Estimates, from a fitted model

Rb1.001Sr0.998Ce0.001PO4 has an ML-estimated bandgap of 7.8 eV.